# ML estimates for materials that may not exist (not calculations)

| Compound | Space group | Case | Method | Remark | Result |
|---|---|---|---|---|---|
| Sr₇SiN₆ | Pbcn | - | ML-HSE06 | - | ε_∞ 5.3 |
| fcc Cu(110) contact on rhombohedral RbNdS₂(101̄4) | - | - | ML-r2SCAN+rVV10 with HSE06 band edges | this method failed a lab check; 4f levels left out | n-type SBH 0.6 eV |
| tetragonal Si₃Ge(112) [diamond structure (110)] deposited on cubic Si(111) | - | - | ML-r2SCAN+rVV10 with HSE06 band edges | - | band offset VBM(film) − VBM(substrate) 0.1 eV |
| Hg₂ZnS₃ | Cmc2₁ | - | ML-r2SCAN+rVV10 | - | compression modulus 68 GPa |
| Sr6Ca2In10Ga12Ag3Pt5 | I4/mmm | - | ML-r²SCAN | - | shear modulus μ 30 GPa |
| Sr₂TeO₅ | C2/c | - | ML-r²SCAN | without LO-TO splitting | top zone-centre optical mode 756 1/cm |
| Rb3CdH9Se6O20 | P312 | - | ML-r2SCAN+rVV10 | - | hole effective mass 8 m0 |
| SrRu₂SiP | I4mm | - | ML-r²SCAN | - | ω_p 3.9 eV |
| CdInCrS4 | Imma | - | ML-r²SCAN | - | average electron effective mass 0.8 m0 |
| In (indium metal) | I4/mmm | dilute Hf solute | ML-r²SCAN | - | solution energy referenced to the solute's elemental chemical potential 0.1 eV |
| CdAsP | R3m | - | ML-HSE06, on the structure from r2SCAN+rVV10 | - | high-frequency dielectric constant (HSE06) 11 |
| K₂MgS₂ | Ibam | - | ML-r2SCAN+rVV10 | - | average electron effective mass 0.3 m0 |